About these data: all values are estimated by a machine-learned model of the named method and are neither calculated nor measured. Some random noise has been added.

If ML-estimated r2SCAN+rVV10 is used for the interface between Cu(001) and rock salt-type TaN(110) containing B at 3/4 monolayer coverage (remark: this method has passed no lab check, and failed one on pairs that react), the resulting work of separation (relaxed separated slabs minus the joined interface, per unit area, with the impurity on its preferred side) is 3.42 J/m².
Property: work of separation; system: Hf(0001)/HfO2(111) (baddeleyite structure) with 7.5 atoms of O per square nanometre between film and substrate (remark: not checked against measurements); ML-estimated r2SCAN value: 1.5 J/m2.
The entry for the Ni(111)/BaF2(111) (fluorite structure) stack with 3.0e14 atoms/cm² of Si between the layers (remark: not checked against measurements) records the ML-estimated r2SCAN relaxed film-substrate work of separation as about 0.4 J/m2.
Density functional theory with ML-estimated r2SCAN+rVV10 puts the separation energy per unit area (after relaxation, impurity kept on the side that minimizes the energy) for the Sn(100)-on-Mo2N(100) (anti-anatase structure) interface carrying 0.80 ML of F (remark: this method has passed no lab check, and failed one on pairs that react) at 0.6 J/m².
Density functional theory with ML-estimated r2SCAN+rVV10 puts the work of separation (relaxed separated slabs minus the joined interface, per unit area, with the impurity on its preferred side) for a layer of Ta(110) on a substrate of AlF3(10-10) (rhombohedral trifluoride structure) with an amount of B equivalent to 0.25 ML sandwiched between them (remark: this method failed a lab check: a work of adhesion's change between two substrates) at 1.0 J/m².
